{"formula": "lanthanum barium oxide glass (Ba/(La+Ba) = 0.14)", "xc": "ML-r2SCAN+rVV10", "remark": "a learned potential made the glass", "mass density ρ_m [g/cm^3]": 6.01}
{"formula": "rhombohedral sodium yttrium sulfide (0001) grown on cubic tin telluride (110), fit 2", "xc": "ML-r2SCAN+rVV10 with HSE06 band edges", "valence band offset (NaYS₂ relative to SnTe) [eV]": -0.75}
{"formula": "CsRb7Br14Cl2", "sg": "I4/mmm", "xc": "ML-r2SCAN+rVV10", "m_h* [m_0]": 4.9}
{"formula": "film of tetragonal iron platinum (101) on cubic magnesium oxide (100)", "xc": "ML-r2SCAN+rVV10 with HSE06 band edges", "remark": "this method failed a lab check", "electron injection barrier [eV]": 3.50}
{"formula": "CaCu2As2", "sg": "P4mm", "xc": "ML-r²SCAN", "estimated band-gap energy [eV]": 0.00}
{"formula": "Cs₂Be₂Co₃S₈", "sg": "P31c, trigonal", "xc": "ML-r²SCAN", "m_h* [m_0]": 4.7}
{"formula": "Sr3TlN", "sg": "Pm-3m", "case": "neutral N vacancy, N-rich", "xc": "ML-r²SCAN", "defect formation energy [eV]": 1.19}
{"formula": "NiSi2 on Ga2AsSb(110)", "xc": "ML-r²SCAN", "interface energy per unit area [J m⁻²]": 0.86}